RbAcSiTe$_4$ (Cmc2$_1$, no. 36) by ML-r²SCAN+rVV10 => heat of formation -1.06 eV/atom
Se$_{0.8}$Sb$_{0.16}$In$_{0.04}$ glass by ML-r²SCAN with HSE06's shift (remark: a learned potential made the glass; this method failed a lab check) => estimated optical gap E$_{opt}$ from Tauc extrapolation 1.23 eV
1:2 ordered perovskite Ba$_3$MgNb$_2$O$_9$ (01-11) with a tetragonal V$_3$B$_2$ (110) overlayer by ML-r²SCAN+rVV10 (remark: this method failed a lab check) => interface separation energy 2.55 J m-2
ZrNbO$_4$ (C2/c, no. 15) by ML-r2SCAN => r2SCAN electronic dielectric constant 6.65
amorphous Fe86Zr8B4Si2 oxide by ML-r²SCAN+rVV10 (remark: a learned potential made the glass) => Young's modulus E 102 GPa
La$_2$Bi$_8$W$_3$Se$_{18}$O$_8$ (P2$_1$, no. 4) by ML-r²SCAN0 (remark: without LO-TO splitting) => highest optical phonon frequency at Γ 817 1/cm
cubic Pd$_3$Sn (100) on hexagonal CaP (10-10) by ML-r²SCAN+rVV10 with HSE06 band edges (remark: this method failed a lab check) => Schottky barrier to the conduction band 0.51 eV
ZnCrO(SeO$_4$) (C2/c, no. 15) by ML-r²SCAN+U => hole mass 2.56 m_e